Predictions of a model fitted to DFT for materials that may not exist (not simulated directly):

## Re3Se4F (No. 12)
ML-r²SCAN+rVV10 results
hole mass: 1.68 m_e